# A fitted model's guesses for materials that may not exist (not first-principles results)

Task: estimate the ML-r2SCAN with HSE06 band edges result for ZrPd3 on InAlAs2(001) (remark: this method failed a lab check).
Answer: Schottky barrier to the conduction band 0.62 eV

Task: estimate the ML-r2SCAN with HSE06 band edges result for CoAl on AlN(000-1) (remark: this method failed a lab check).
Answer: Schottky barrier to the conduction band 1.85 eV

Q: What does ML-r2SCAN with HSE06 band edges give for the ZrH/Si(111) interface, with Mo segregated at the interface (remark: this method failed a lab check)?
A: The Schottky barrier to the conduction band is 0.30 eV.

Q: What does ML-r2SCAN with HSE06 band edges give for ZrIr2 on 6H-SiC(000-1) (remark: this method failed a lab check)?
A: The Schottky barrier to the conduction band is 0.98 eV.

Task: estimate the ML-r2SCAN with HSE06 band edges result for the HfGe/InGaAs2(001) interface (remark: this method failed a lab check).
Answer: Schottky barrier to the conduction band -0.10 eV

Q: What does ML-r2SCAN with HSE06 band edges give for the Re3B/N-terminated diamond(110) interface (remark: this method failed a lab check)?
A: The Schottky barrier to the conduction band is 2.57 eV.

Q: What does ML-r2SCAN with HSE06 band edges give for the TaS2/InAlAs2(110) interface (remark: this method failed a lab check)?
A: The Schottky barrier to the conduction band is 0.65 eV.

Task: estimate the ML-r2SCAN with HSE06 band edges result for the NbZn3/ZnO(10-10) interface (remark: this method failed a lab check).
Answer: Schottky barrier to the conduction band 0.01 eV